Neural-network predictions (not calculations):

amorphous Ge75Y21Ti4 oxynitride with 28% N; ML-r²SCAN (remark: a learned potential made the glass); per-atom formation energy -2.0 eV atom⁻¹